crystal	symmetry	functional	predicted energy gap [eV]
La₃Y₂Ni₅F₂₅	#15	ML-HSE06	6.37
La3Ti2Ir9O22	P-31m	ML-HSE06	2.62
Na2Ag2NpTe4	C2/m	ML-HSE06	0.72
Zn₈Hf₈O₂₃	#6	ML-HSE06	2.55
Cu₈TeSe₂S₂	#139	ML-HSE06	0.00
CdBi₄PbO₈	#166	ML-HSE06	2.63
CaPbS₂	#227	ML-HSE06	2.68
TlLiTeBr₆	#149	ML-HSE06	2.53
Zn₈Ga₁₅BO₃₂	#166	ML-DD-RSH-CAM with spin-orbit coupling	5.86
Sr₂La₂CoBO₈	#38	ML-HSE06	2.66
C₃H₇CdCl₂NO₂	#33	ML-HSE06	5.81
In4PbO7	Pmn21	ML-HSE06	2.76
InBiAl₂S₆	#1	ML-DD-RSH-CAM with spin-orbit coupling	3.06
CuRh(SO₄)₂	#109	ML-HSE06	1.75
TlS	P42/mcm	ML-HSE06	1.01
Sc₆InBi	#123	ML-HSE06	0.00